Surrogate-model predictions

[estimated DFT-HSE06] CuAu-type In0.5Ga0.5As, defect pair of potassium incorporated on the gallium sublattice and silicon incorporated on the indium sublattice, an ordered alloy: complex binding energy (neutral pair from neutral constituents, positive if bound) = 1.13 eV
[estimated DFT-HSE06] β-Ga2O3 (C2/m), Sc on Ga's site next to interstitial O: complex binding energy (neutral pair from neutral constituents, positive if bound) = 0.37 eV
[ML-DFT-HSE06] 3C-silicon carbide (F-43m), defect pair of gallium incorporated on the silicon sublattice and palladium incorporated on the carbon sublattice: complex binding energy (Ga_Si^0 + Pd_C^2+ → (Ga_Si–Pd_C)^2+, positive if bound) = 1.8 eV
[ML-DFT-HSE06] wurtzite zinc oxide, defect pair of hafnium incorporated on the zinc sublattice and potassium incorporated on the zinc sublattice: complex binding energy (Fermi level at the conduction band minimum, positive if bound) = 0.99 eV
[ML-predicted DFT-HSE06] wurtzite gallium nitride, defect pair of indium incorporated on the gallium sublattice and the gallium vacancy: complex binding energy (Fermi level at the valence band maximum, positive if bound) = 0.08 eV
[surrogate DFT-HSE06] h-boron nitride, defect pair of gallium incorporated on the boron sublattice and oxygen in an interstitial position (remark: shallow levels aren't counted): transition level ε(1+/0) measured from the VBM = 0.52 eV
[ML-DFT-HSE06] MgO (Fm-3m), K migration by the vacancy mechanism, rock-salt, on Mg's site, paired with a vacancy of Mg, charge -3: migration barrier = 2.31 eV
[ML-estimated DFT-HSE06] alpha-alumina, defect pair of a native aluminum interstitial and chromium in an interstitial position (remark: shallow levels aren't counted): transition level ε(6+/5+) measured from the VBM = 0.8 eV
[ML-predicted DFT-HSE06] zinc-blende indium phosphide (F-43m), defect pair of aluminum incorporated on the indium sublattice and titanium incorporated on the indium sublattice: complex binding energy (neutral pair from neutral constituents, positive if bound) = -0.03 eV
[ML-DFT-r2SCAN] zinc-blende gallium arsenide (F-43m), Cr_i diffusion, charge state +2: migration barrier = 0.7 eV
[ML-predicted DFT-HSE06] zinc-blende AlAs (F-43m), N on As's site next to Te on As's site: complex binding energy (Fermi level at the valence band maximum, positive if bound) = 0.13 eV
[surrogate DFT-HSE06] diamond cubic silicon, defect pair of a substitutional oxygen atom and a substitutional selenium atom: complex binding energy (neutral pair from neutral constituents, positive if bound) = 2.54 eV
[surrogate DFT-HSE06] InGaZnO4 (P2/m), Se on O's site next to Sn on Ga's site, an ordered alloy: complex binding energy (Se_O^2+ + Sn_Ga^1+ → (Se_O–Sn_Ga)^3+, positive if bound) = -1.02 eV
[estimated DFT-HSE06] hexagonal lanthanum oxide, defect pair of silicon incorporated on the lanthanum sublattice and potassium in an interstitial position: complex binding energy (Si_La^1+ + K_i^1+ → (Si_La–K_i)^2+, positive if bound) = 0.41 eV
[surrogate DFT-HSE06] α-quartz SiO2 (P3221), As on Si's site next to Be on Si's site (remark: shallow levels aren't counted): transition level ε(1-/3-) measured from the VBM = 6.36 eV
[estimated DFT-r2SCAN] ZnSe (F-43m), Fe migration by the interstitial mechanism, zinc-blende, charge 0: migration barrier = 0.52 eV
[surrogate DFT-HSE06] cubic BAs (F-43m), Be on B's site next to La on B's site (remark: shallow levels aren't counted): transition level ε(0/1-) measured from the VBM = 0.31 eV
[estimated DFT-HSE06] wurtzite AlN (P63mc), interstitial N next to interstitial Na (remark: shallow levels aren't counted): transition level ε(2+/1+) measured from the VBM = 1.29 eV
[ML-estimated DFT-HSE06] baddeleyite-type hafnium oxide, defect pair of nitrogen incorporated on the oxygen sublattice and the oxygen vacancy: complex binding energy (N_O^2+ + V_O^2+ → (N_O–V_O)^4+, positive if bound) = -0.38 eV
[ML-estimated DFT-r2SCAN] rutile germanium dioxide (P42/mnm), germanium-vacancy-assisted migration of germanium-site calcium, charge state -6: migration barrier = 2.46 eV
[ML-predicted DFT-HSE06] monoclinic zirconia (P21/c), defect pair of tin incorporated on the zirconium sublattice and cobalt in an interstitial position: complex binding energy (neutral pair from neutral constituents, positive if bound) = 0.35 eV
[ML-DFT-HSE06] cubic diamond (carbon), defect pair of a substitutional tin atom and chlorine in an interstitial position: complex binding energy (neutral pair from neutral constituents, positive if bound) = 0.48 eV
[ML-DFT-HSE06] bixbyite indium oxide, defect pair of iron incorporated on the indium sublattice and tin incorporated on the indium sublattice: complex binding energy (Fermi level at the conduction band minimum, positive if bound) = 0.36 eV
[surrogate DFT-HSE06] wurtzite beryllium oxide (P63mc), Br_i diffusion, charge state -1: migration barrier = 0.93 eV